Estimates, from a fitted model

compound | ML-estimated band gap [electron volts]
Sr2.9Ba0.1MoN4 = 2.3
K0.96Rb0.04YS2 = 4.0
Sb0.98InN0.02 = 0.13
Ba2PSbSe5 [P2_1, no. 4] = 1.8
As6Pd6Au8S25 = 1.4
TlH0.75As0.25S2 = 1.9
BiI0.15Br0.85 = 0.27
NdBP2 = 1.0
GdSeBO2 = 3.2
Ba3Er4P2S14 = 3.0
Ga2Cu2O5 = 2.7
AlGaZnGeN4 = 3.7
NdCu2P2S7 = 2.3
K4CuSb2Cl12 = 1.5
Ge0.8Cr0.2Te1.6 = 0.25
Bi0.9Sb0.1TeBr = 0.64
CaSrZnAs2 = 1.3
Sc5Al3Cd3P2S20 = 2.5
Cd0.9Zn0.1Se [F-43m, no. 216] = 1.8
CeKS4 [P4/nbm] = 2.1
NiAsP = 0.52
La2.7P0.3InGe0.5S7 = 2.4
Ga3Ag3SnSe8 = 1.7
GeTeSe = 1.1
TmH2NO5 = 4.6
YSBr = 3.9
HfNa4Se4 = 2.7
In0.16Ga0.84Sb = 0.57
Tl4InTe3 = 0.45
Pb2MnS3 = 1.2
NaNbSe3 = 1.0
NaRb(PSe4)2 = 2.2